Neural-network predictions (not first-principles results)

ML-r2SCAN+D3 run on Te72Se11As9Ge8 glass (remark: a learned potential made the glass) finished: formation energy = 0.1 eV/atom
ML-HSE run on Ti3GeO8 in #21, H_i defect (remark: further charges may be stable) finished: transition level above valence band (+1/0) = 3.8 eV
ML-r2SCAN+rVV10 with HSE06 band edges run on tetragonal TiAl3(112)/double perovskite Ca3WO6(010) interface (remark: this method failed a lab check) finished: electron barrier = 0.4 eV
ML-r2SCAN+rVV10 run on Si0.92Ge0.08O0.29N1.14 glass (remark: a learned potential made the glass) finished: formation energy = -1.3 eV/atom
ML-RPBE run on yttrium cobalt rhodium germanide YCoRhGe2 in #119, (100)-oriented surface finished: adsorption energy of N by RPBE = -0.5 eV
ML-r2SCAN+rVV10 run on Ba2PdH4 in I4/mmm, neutral Ba vacancy, Ba-rich finished: defect formation energy = 3.7 eV
ML-HSE06+SOC run on GaAs/Hg0.25Zn0.375Mg0.375S0.0625Se0.9375 heterojunction, pseudomorphic on InP(001) (remark: this method failed a lab check) finished: hole barrier from the first layer into the second = 1.1 eV
ML-r2SCAN+rVV10 run on Cs6OTe2 in #164 finished: mean electron mass = 0.3 electron masses
ML-r2SCAN+U run on MgNiFe2Co2O8 in #12 finished: bulk modulus = 193 GPa
ML-r2SCAN+rVV10 with HSE06 band edges run on rhombohedral Ni3Se2(01-12)/hexagonal MnTe(10-12) interface (remark: this method failed a lab check) finished: electron barrier = 0.9 eV
ML-r2SCAN, averaged at 300 K, over all directions run on barium calcium tungsten oxide BaCa7W8O32 in #81 finished: mean hole mass = 7 mₑ
ML-r²SCAN run on intermetallic LaPd2Ga4 in #136 finished: energy of formation = -0.7 eV per atom